At the ML-r2SCAN level, Mg₈Rh₂Ag in C2/m, monoclinic shows a B_0 of 62 GPa.
According to ML-r2SCAN, Y₅Al₆Sn₂Pt₄ in Pmm2, orthorhombic has a B_0 of 104 GPa.
At the ML-r2SCAN level, Ti₅Al₃ in P-1, triclinic shows a B_0 of 115 GPa.
At the ML-r2SCAN+U+rVV10 level, Be₁₅Cr₂O₁₈ in P-31m, trigonal shows a B_0 of 225 GPa.